Li8Sb2Te [I4_1md, #109]; ML-r²SCAN; estimated lowest direct energy gap with spin–orbit effects: 1.77 eV
La11Ta5O28 [Pm]; ML-HSE06; estimated lowest direct energy gap with spin–orbit effects: 1.75 eV
Bi4Ra3BaSe8Cl4O24 [C2/c, #15]; ML-HSE06; estimated lowest direct energy gap with spin–orbit effects: 4.16 eV
Bi2MgBr5 [Pbca]; ML-HSE06; estimated lowest direct energy gap with spin–orbit effects: 1.32 eV
TeSe3 [C2/m, #12]; ML-r²SCAN+rVV10; estimated lowest direct energy gap with spin–orbit effects: 0.71 eV
In4Ra3Ba3S10Cl4 [P-1, #2]; ML-HSE06; estimated lowest direct energy gap with spin–orbit effects: 3.57 eV
AlK3Sb2 [P4/nmm, #129]; ML-HSE06; estimated lowest direct energy gap with spin–orbit effects: 1.20 eV
Mg4SiGe [I-4m2, #119]; ML-HSE06; estimated lowest direct energy gap with spin–orbit effects: 0.66 eV